ML estimates for materials that may not exist (not calculations).

Crystal & Space group & Case & Method & Remark & (0/+) thermodynamic transition level above the valence band edge [eV] \\
\hline
YLu3Al2O8 & C2/c & Zr on Y's site & ML-DFT-HSE06 & further charges may be stable & 1.98 \\
BaSi$_2$O$_2$N$_2$ & Pbcn & substitutional antimony on the nitrogen site & ML-r2SCAN with HSE06 band edges & further charges may be stable & 1.74 \\
Ag$_2$MgSnS$_4$ & I$\bar{4}$ & substitutional thulium on the silver site & ML-DFT-HSE06 & further charges may be stable; 4f levels left out & 1.65 \\
Y$_3$TaO$_7$ & C222$_1$ & substitutional iron on the tantalum site & ML-r2SCAN with HSE06 band edges & further charges may be stable & 0.82 \\
Sr2OsO6 & P42/mnm & Os vacancy & ML-r2SCAN with HSE06 band edges & further charges may be stable & 1.70 \\
Sr$_3$In$_2$O$_6$ & I4/mmm & substitutional tin on the indium site & ML-DFT-HSE06 & further charges may be stable & 2.37 \\
Cu$_2$SiS$_3$ & C2 & copper on the silicon site & ML-DFT-HSE06 & further charges may be stable & 0.01 \\
LiTiNbO5 & I4/m & O vacancy & ML-DFT-HSE06 & further charges may be stable & 4.11 \\